Surrogate-model predictions

We ran ML-estimated DFT-r2SCAN on Pd<sub>i</sub> diffusion in zinc-blende gallium(III) phosphide (singly positive) and found that its migration barrier is 0.37 eV. We ran estimated DFT-HSE06 on Fe<sub>i</sub> diffusion in anatase titania (net charge 0) and found that its migration barrier is 0.67 eV. We ran ML-estimated DFT-HSE06 on Sn<sub>i</sub> diffusion in θ-aluminum oxide (doubly positive) and found that its migration barrier is 1.22 eV. We ran ML-DFT-r2SCAN on Zr migration by the vacancy mechanism in CoSi2 in Fm-3m (fluorite-type, on Si's site, paired with a vacancy of Si) and found that its migration barrier is 2.07 eV. We ran ML-DFT-r2SCAN on Nb<sub>i</sub> diffusion in bulk 2H-tungsten diselenide (triply positive) and found that its migration barrier is 1.67 eV. We ran ML-estimated DFT-r2SCAN on Hf<sub>i</sub> diffusion in 4H-silicon carbide (doubly positive) and found that its migration barrier is 2.42 eV. When Zr<sub>i</sub> diffusion in rhombohedral yttrium oxyfluoride (doubly positive) is calculated with ML-DFT-r2SCAN, the migration barrier is 1.98 eV. When H<sub>i</sub> diffusion in zinc-blende ZnTe (singly negative) is calculated with estimated DFT-r2SCAN, the migration barrier is 0.93 eV. We ran surrogate DFT-HSE06 on diffusion of the Ag<sub>Si</sub>-V<sub>Si</sub> complex in diamond-cubic silicon (net charge 0) and found that its migration barrier is 1.55 eV. When diffusion of the W<sub>Sc</sub>-V<sub>Sc</sub> complex in bixbyite scandia (net charge 0) is calculated with ML-predicted DFT-HSE06, the migration barrier is 3.51 eV. We ran surrogate DFT-r2SCAN on Ru<sub>i</sub> diffusion in monoclinic hafnia (doubly positive) and found that its migration barrier is 3.81 eV. When diffusion of the Se<sub>Ge</sub>-V<sub>Ge</sub> complex in diamond-cubic germanium (doubly positive) is calculated with surrogate DFT-HSE06, the migration barrier is 1.56 eV.